Neural-network predictions for materials that may not exist (not first-principles results).

| formula | space group | method | remark | result |
|---|---|---|---|---|
| NiKAlF<sub>6</sub> | P4<sub>2</sub>nm | ML-r²SCAN+U | - | bulk elastic modulus 75 GPa |
| PtPd<sub>4</sub> | I4/m | ML-r2SCAN | - | predicted bandgap energy 0.00 eV |
| TaSn<sub>2</sub>/CdZnTe<sub>2</sub>(110) | - | ML-r²SCAN with HSE06 band edges | this method failed a lab check | φ<sub>Bn</sub> 0.78 eV |
| NbPd<sub>3</sub>/InGaAs<sub>2</sub>(001) | - | ML-r²SCAN with HSE06 band edges | this method failed a lab check | φ<sub>Bn</sub> 0.00 eV |
| melt-quenched amorphous Se<sub>54</sub>Ge<sub>34</sub>Si<sub>12</sub> | - | ML-r²SCAN+D3 | a learned potential made the glass | predicted E<sub>g</sub> excluding tail states 1.68 eV |
| Al2PaMoO8 | Cmmm | ML-r2SCAN | - | predicted bandgap energy 0.70 eV |
| amorphous As16Ge19Se47Te18 | - | ML-r²SCAN+rVV10 | a learned potential made the glass | Young modulus 16.5 GPa |
| melt-quenched amorphous Al<sub>0.51</sub>Si<sub>0.49</sub>O<sub>0.33</sub>N<sub>0.94</sub> | - | ML-r²SCAN+rVV10 | a learned potential made the glass | ΔE<sub>f</sub> -1.67 eV per atom |